Read every value below as a machine-learned estimate of what the stated method would give, not as a calculation or measurement. Some random noise has been added.

Modelling the NiAl(110)/rock salt-type TaN(110) boundary decorated with B at a dose of 4.9e14 cm^-2 (remark: this method has passed no lab check, and failed one on pairs that react) with surrogate r2SCAN+rVV10, one finds that the film-substrate work of separation (including relaxation, with the impurity remaining on the surface where it is more stable) is about 3.2 J/m².
For reference, the surrogate r2SCAN interfacial work of separation for the Ir(111)-on-rutile-type RuO2(101) interface carrying 0.87 ML of B (remark: not checked against measurements) is 3.7 J/m2.
Estimated relaxed work of separation for the interface between Ta(110) and tetragonal zirconia-type HfO2(001) containing Cl at 2.6 atoms per nm² (remark: this method failed a lab check: a work of adhesion's change between two substrates) (surrogate r2SCAN+rVV10): about 1.1 J/m².
This section concerns V(110) on HfC(110) (rock salt structure) with 7.7 atoms/nm² of Mn between them (remark: not checked against measurements), whose relaxed work of separation (cost per unit area of detaching the film, with the impurity on the more favourable face) in surrogate r2SCAN is 4.8 J/m².
With the surrogate r2SCAN functional, the relaxed film-substrate work of separation for the Ag(111)/X1 oxyorthosilicate-type La2SiO5(-101) boundary decorated with an amount of C equivalent to 1/3 ML (remark: not checked against measurements) works out to 0.0 J/m2.
The surrogate r2SCAN number for the relaxed work of separation (cost per unit area of detaching the film, with the impurity on the more favourable face) of Co(0001) bonded to molybdenum disilicide-type WSi2(001) with 1.1e15 atoms/cm² of S in between (remark: not checked against measurements) is 0.6 J/m².
The surrogate r2SCAN result for the relaxed separation work of Cr(110) deposited over O at an areal density of 8.8 nm^-2 on MgO(001) (rock salt structure) (remark: not checked against measurements) is 0.7 J/m2.
For a system consisting of rock salt-type VC(001) coated with In(101), with 4.1 atoms/nm² of N at the boundary (remark: not checked against measurements), the surrogate r2SCAN interfacial work of separation (both surfaces relaxed, impurity retained by the one that binds it more strongly) is 0.6 J/m².
Density functional theory with surrogate r2SCAN puts the work of separation for Mo(110) in contact with Y2Si2O7(110) (thortveitite structure) across an interface containing C at a dose of 1.3e15 cm^-2 (remark: not checked against measurements) at 0.09 J/m².
For the Sb(0001)-on-TaN-ended TaN(11-21) (ε-TaN structure) interface carrying 11.4 H atoms per square nanometre (remark: not checked against measurements), we find the surrogate r2SCAN impurity-modified work of separation to be 0.1 J/m2.
[surrogate r2SCAN] The relaxed separation work (lower of the values for leaving the impurity on the film or on the substrate) for Pt3Sn(111) in contact with S-ended 211 MAX-type Ti2SC(0001) across an interface containing 5.2 atoms of Cl per square nanometre (remark: not checked against measurements) is about 0.1 J/m².
With exchange and correlation described by surrogate r2SCAN+rVV10, the interfacial work of separation for the Cu(001)/CaF2(111) (fluorite structure) boundary decorated with a sheet density of 6.6e14 H atoms per cm² (remark: this method failed a lab check: a work of adhesion's change between two substrates) is 0.6 J/m2.
With the surrogate r2SCAN+rVV10 functional, the work of separation after relaxation for the Pt(111)/LiNbO3(11-20) (lithium niobate structure) junction incorporating Cl at a coverage of 0.83 ML (remark: this method failed a lab check: a work of adhesion's change between two substrates) works out to 1.02 J/m².
System: a layer of Al(111) on a substrate of ZrSi(210) (FeB structure) with S impurities at 5.5e14 cm⁻² sandwiched between them (remark: not checked against measurements); functional: surrogate r2SCAN; work of separation (relaxed, with the impurity staying on whichever surface gives the lower energy): about 0.82 J/m².
Estimated relaxed work of adhesion for the K(110)/TiN(110) (rock salt structure) interface after the addition of 6.2e14 atoms/cm² of C (remark: this method has passed no lab check, and failed one on pairs that react) (surrogate r2SCAN+rVV10): 1.3 J/m².
Based on surrogate r2SCAN+rVV10, the separation energy per unit area (after relaxation, impurity kept on the side that minimizes the energy) for a film of Pt(111) on Ti-ended 211 MAX-type Ti2AlC(0001) with 5.3e14 atoms/cm² of Mg at the interface (remark: this method has passed no lab check, and failed one on pairs that react) is estimated at about 5.6 J/m2.
